ML estimates (not calculations):

crystal  method  remark  φ<sub>Bn</sub> [eV]
TiS<sub>2</sub>/1L-BiOI junction  ML-r2SCAN+rVV10 with HSE06 band edges  this method failed a lab check  1.1